BiOI(001) [P4/nmm]/Ca₂Sn(001) [Pnma] was studied in ML-r²SCAN+rVV10 with HSE06 band edges, where its valence band offset E_v(film) − E_v(substrate) equals -2.8 eV.
AlNi₅Ti₄ (No. 123) was studied in ML-r2SCAN, where its unscreened plasma frequency equals 4.2 eV.
Within ML-r2SCAN, Lu₃LaPo₆ (No. 12) (temperature: 300) is found to have a κ_L (avg., isotopically pure, 300 K, r2SCAN-BTE) of 1.7 W/(m K).
The Co_Mn + Mn_Co antisite pair in Co₃Mn (No. 123) (charge: 0) was studied in ML-r2SCAN, where its site-exchange energy for two neighboring atoms equals 0.1 eV.
In₂RhY₆ (No. 189) was studied in ML-r2SCAN, where its G equals 27 GPa.
Within ML-r2SCAN, the (111) surface of K4GaAg2BiO6 (Cmme) is found to have a valence band maximum below the vacuum level of 3.4 eV.
MnMg₃S₄ (No. 215) was studied in ML-r2SCAN, where its compression modulus equals 60 GPa.
The (103) surface plane of Ac₂O₂Se (No. 139) was studied in ML-r²SCAN+rVV10, where its surface energy γ equals 0.9 J/m².